## BaO(100) (Fm-3m) covered by CaF2(110) (Fm-3m)
ML-r²SCAN+rVV10 results
remark: this method failed a lab check
work of separation: 0.74 J m-2

## ZnAs(100) (Pbca) covered by TaN(11-20) (P-62m)
ML-r²SCAN+rVV10 results
remark: this method failed a lab check
work of separation: 0.88 J m-2

## MgAl2Se4(0001) (R-3m) covered by Ge2ON2(010) (Cmc21)
ML-r²SCAN+rVV10 results
remark: this method failed a lab check
work of separation: 0.28 J m-2

## I-4 Ni3P(110) on Pa-3 RuS2(100)
ML-r²SCAN+rVV10 results
remark: this method failed a lab check
work of separation: 1.89 J m-2

## Ca3AsN(100) (Pnma) covered by LaTe(100) (Fm-3m)
ML-r²SCAN+rVV10 results
remark: this method failed a lab check
work of separation: 0.75 J m-2

## AlInN2(010) (Pmc21) [wurtzite (10-10)] covered by SrHCl(001) (P4/nmm), fit 2
ML-r²SCAN+rVV10 results
remark: this method failed a lab check
work of separation: 0.54 J m-2

## NbPd3(001) (I4/mmm) covered by YSi(001) (Cmcm), fit 2
ML-r²SCAN+rVV10 results
remark: this method failed a lab check
work of separation: 3.28 J m-2

## P63/mmc Zr(10-10) on 4H SiC(0001)B, fit 3
ML-r²SCAN+rVV10 results
remark: this method failed a lab check
work of separation: 5.55 J m-2

## CoTe2(100) (Pa-3) covered by CoAl(100) (Pm-3m)
ML-r²SCAN+rVV10 results
remark: this method failed a lab check
work of separation: 3.13 J m-2

## Cu3PSe4(110) (Pmn21) covered by TaN(10-10) (P-6m2)
ML-r²SCAN+rVV10 results
remark: this method failed a lab check
work of separation: 0.51 J m-2

## YVO4(110) (I41/amd) covered by ZrMo2(100) (Fd-3m)
ML-r²SCAN+rVV10 results
remark: this method failed a lab check
work of separation: 2.33 J m-2

## Fm-3m LaSe(100) on Pm-3m Ni3Ge(111)
ML-r²SCAN+rVV10 results
remark: this method failed a lab check
work of separation: 2.01 J m-2

## La2O2Te(103) (I4/mmm) covered by LaPd3(111) (Pm-3m)
ML-r²SCAN+rVV10 results
remark: this method failed a lab check
work of separation: 1.32 J m-2

## AgYTe2(001) (P-421m) covered by Sc2C(0001) (P-3m1)
ML-r²SCAN+rVV10 results
remark: this method failed a lab check
work of separation: 1.72 J m-2

## Fm-3m LaS(100) on P-4m2 Ga2AsP(100) [zincblende (110)]
ML-r²SCAN+rVV10 results
remark: this method failed a lab check
work of separation: 1.26 J m-2

## B4C(010) (Cm) covered by Mo5Ge3(110) (I4/mcm)
ML-r²SCAN+rVV10 results
remark: this method failed a lab check
work of separation: 4.03 J m-2

## SrMoO4(101) (I41/a) covered by ZrTe2(0001) (P-3m1)
ML-r²SCAN+rVV10 results
remark: this method failed a lab check
work of separation: 0.28 J m-2

## Tb(10-10) (P63/mmc) covered by Mo(100) (Im-3m)
ML-r²SCAN+rVV10 results
remark: this method failed a lab check
work of separation: 3.48 J m-2

## Al2O3(0001) (R-3c) covered by BeO(10-10) (P63mc)
ML-r²SCAN+rVV10 results
remark: this method failed a lab check
work of separation: 1.49 J m-2

## I4/mmm NbGa3(101) on P4/nmm AgLaOS(001)
ML-r²SCAN+rVV10 results
remark: this method failed a lab check
work of separation: 1.93 J m-2

## GeAsSe(001) (Pnna) covered by BiGaO3(001) (Pcca)
ML-r²SCAN+rVV10 results
remark: this method failed a lab check
work of separation: 0.29 J m-2

## Rb2PbCl6(110) (Fm-3m) covered by RbLaO2(10-14) (R-3m)
ML-r²SCAN+rVV10 results
remark: this method failed a lab check
work of separation: 0.43 J m-2

## Zn3Mo2O9(001) (P21/m) covered by PbCl2(100) (Pnma)
ML-r²SCAN+rVV10 results
remark: this method failed a lab check
work of separation: 0.57 J m-2

## P21/c Ca3WO6(010) on Pm-3m Ca3SnO(110)
ML-r²SCAN+rVV10 results
remark: this method failed a lab check
work of separation: 1.21 J m-2